# Properties predicted by machine learning for known or invented materials (not simulated directly)

We ran ML-r2SCAN+rVV10 on SbP$_{5}$ in #8 (at 300 K) and found that its isotopically pure lattice thermal conductivity is 7.3 W/(m K).
We ran ML-r2SCAN+U on CuCd$_{2}$P$_{2}$O$_{8}$ in #2 (at 300 K) and found that its isotopically pure lattice thermal conductivity is 4.2 W/(m K).
We ran ML-r2SCAN on In$_{5}$Zn$_{3}$Al$_{3}$Te$_{12}$ in #4 (temperature: 300) and found that its mean lattice thermal conductivity with one isotope of each element at 300 K by the Boltzmann equation in r2SCAN is 1.79 W/(m K).
When SnMgLi$_{2}$Se$_{4}$ in #7 (temperature: 300) is calculated with ML-r2SCAN, the mean lattice thermal conductivity with one isotope of each element at 300 K by the Boltzmann equation in r2SCAN is 4.5 W/(m K).
We ran ML-r2SCAN+rVV10 on Pb$_{3}$Mg$_{2}$S$_{5}$ in #25 (at 300 K) and found that its isotopically pure lattice thermal conductivity is 1.51 W/(m K).
When HoTlS$_{2}$ in #164 is calculated with ML-r2SCAN+rVV10, the mean lattice thermal conductivity with one isotope of each element at 300 K by the Boltzmann equation in r2SCAN is 1.81 W/(m K).
We ran ML-r2SCAN on Sn$_{2}$MnLa$_{6}$Se$_{14}$ in #58 (at 300 K) and found that its isotopically pure lattice thermal conductivity is 0.91 W/(m K).
We ran ML-r2SCAN on Mg9Si3S8Cl2O4F4 in Pnma (at 300 K) and found that its isotopically pure lattice thermal conductivity is 3.3 W/(m K).